Estimated by a model fitted to DFT

1. HfH2(112) (I4/mmm) on RbYS2(10-11) (R-3m): estimated r²SCAN+rVV10 (remark: this method failed a lab check: work of separation) interface separation energy 0.87 J/m2
2. TaN(10-10) (P-6m2) on Sr2Nb5O9(001) (P4/mmm): estimated r²SCAN+rVV10 interface separation energy 2.03 J/m2
3. P21/c Bi2O3(010) on P42/mnm TiO2(100): estimated r²SCAN+rVV10 interface separation energy 0.5 J/m2
4. Mo3Al2C(100) (P4132) on YB4(001) (P4/mbm): estimated r²SCAN+rVV10 interface separation energy 4.14 J/m2
5. Cs(100) (Im-3m) on V3B4(001) (Immm): estimated r²SCAN+rVV10 interface separation energy 0.48 J/m2
6. VFeSb(110) (F-43m) on ZnSnAs2(110) (I-42d): estimated r²SCAN+rVV10 interface separation energy 2.43 J/m2
7. BiOCl(001) (P4/nmm) on KF(100) (Fm-3m): estimated r²SCAN+rVV10 interface separation energy 0.21 J/m2
8. GeO2(10-10) (P3121) on InGaN2(010) (Pmc21) [wurtzite (10-10)]: estimated r²SCAN+rVV10 interface separation energy 2.62 J/m2
9. Ru2Si(010) (Pnma) on PdS(110) (P42/m): estimated r²SCAN+rVV10 (remark: this method failed a lab check: work of separation) interface separation energy 2.23 J/m2
10. CuMnAs(100) (P4/nmm) on Pd(111) (Fm-3m): estimated r²SCAN+rVV10 interface separation energy 3.68 J/m2
11. Rh2S3(100) (Pbcn) on Sr2In2O5(100) (Ima2): estimated r²SCAN+rVV10 interface separation energy 1.6 J/m2
12. Co2MnSi(111) (Fm-3m) on TbMg(111) (Pm-3m): estimated r²SCAN+rVV10 interface separation energy 3.34 J/m2
13. NiSi2(110) (Fm-3m) on RuO2(100) (P42/mnm): estimated r²SCAN+rVV10 interface separation energy 2.76 J/m2
14. CuI(100) (F-43m) on KAuO2(010) (Pmmm): estimated r²SCAN+rVV10 interface separation energy 0.27 J/m2
15. Fe3Si(110) (Fm-3m) on Cu3TaSe4(110) (P-43m): estimated r²SCAN+rVV10 (remark: this method failed a lab check: work of separation) interface separation energy 1.23 J/m2
16. Pnma TiSi(210) on Pm-3m SmRh(100): estimated r²SCAN+rVV10 interface separation energy 3.83 J/m2
17. Hf2Ge(101) (I4/mcm) on Ti2O3(11-20) (R-3c): estimated r²SCAN+rVV10 interface separation energy 2.24 J/m2
18. Ti3InN(100) (Pm-3m) on CrB(111) (Cmcm): estimated r²SCAN+rVV10 interface separation energy 4.01 J/m2
19. Rh(110) (Fm-3m) on Sr(0001) (P63/mmc): estimated r²SCAN+rVV10 interface separation energy 3.15 J/m2
20. P63/mmc Nb2GaC(0001) on C2/m TaSb2(10-1): estimated r²SCAN+rVV10 interface separation energy 2.64 J/m2
21. Pnma NaMgF3(101) on P213 RuSi(100): estimated r²SCAN+rVV10 interface separation energy 0.56 J/m2
22. Sb2Te(0001) (P-3m1) on Nb(100) (Im-3m): estimated r²SCAN+rVV10 interface separation energy 2.82 J/m2
23. TaN(100) (Fm-3m) on SrHCl(001) (P4/nmm): estimated r²SCAN+rVV10 (remark: this method failed a lab check: work of separation) interface separation energy 0.35 J/m2
24. YNi2(110) (Fd-3m) on ZrIr3(100) (Pm-3m): estimated r²SCAN+rVV10 interface separation energy 4.87 J/m2